Approximate values from a learned model for possibly hypothetical materials (not simulated directly):

| crystal | symmetry | method | result |
|---|---|---|---|
| ZrScC24 | #166 | ML-r2SCAN | plasma frequency 4.32 eV |
| Ca3NiBa2 | #69 | ML-r2SCAN | plasma frequency 2.03 eV |
| TaPd5As | #123 | ML-r2SCAN | plasma frequency 3.09 eV |
| Hf2Ti14Si21Sn3Mo24 | #1 | ML-r2SCAN | plasma frequency 1.70 eV |
| Rh4CaB4 | #86 | ML-r2SCAN | plasma frequency 3.02 eV |
| WTaS4 | #38 | ML-r2SCAN | plasma frequency 2.19 eV |
| Bi4Al3PtSr2 | #115 | ML-r2SCAN | plasma frequency 4.42 eV |
| TbCoC2 | Amm2 | ML-r2SCAN | plasma frequency 2.10 eV |
| Fe5CrTa6 | #65 | ML-r2SCAN | plasma frequency 3.80 eV |
| Co5Rh2Sb | I4/mcm | ML-r2SCAN | plasma frequency 3.99 eV |
| Pd8Zn2Al | Cm | ML-r2SCAN | plasma frequency 4.10 eV |
| LiRe4Ti5 | #6 | ML-r2SCAN, from the Fermi surface | mean plasma frequency 3.57 eV |